## Y2Cu2Pt [Cmmm]
ML-r2SCAN results
ω_p: 4.58 eV

## TiN(001) in contact with MoB2(01−12)
ML-r2SCAN+rVV10 results
remark: this method failed a lab check
interfacial work of separation: 2.34 J m-2

## TaV4Sb4 [I4/m]
ML-r2SCAN results
ω_p: 1.93 eV

## Ni6AgAsPd14Pt6 [P4/mmm], pair of Ag_Pd and Pd_Ag antisite defects, charge: 0
ML-r2SCAN results
E_f (close antisite pair): -0.11 eV

## Ra4IrO6 [R-3c]
ML-r2SCAN+rVV10 results
modulus of rigidity: 36.5 GPa

## Rb2KCoCl6 [Immm], potassium vacancy hopping, ion charge: 1, path: the easiest
ML-r2SCAN+U+rVV10 on a learned potential's paths results
activation energy for migration: 0.80 eV

## bromine in gold at 850 K
ML-r2SCAN results
free energy of solute segregation to grain boundaries: -0.53 eV

## RbAgBr2 [R-3m]
ML-r2SCAN+rVV10 results
electron band mass: 0.36 m_0